Surrogate-model predictions

Crystal	Functional	Remark	Work of separation [J/m²]
MoP(0001) on top of SrMg2Sb2(10-11)	surrogate r2SCAN+rVV10	this method failed a lab check: work of separation	1.9
interface between Ce(111) and SiO2(111) (α-cristobalite structure)	surrogate r2SCAN+rVV10	this method failed a lab check: a work of adhesion's change between two substrates	1.5
P212121 KAs(001) on R-3m CuGaO2(01-12)	surrogate r2SCAN+rVV10	-	0.6
CaTi2O4(001) on top of Cu3Au(110)	surrogate r2SCAN+rVV10	-	1.5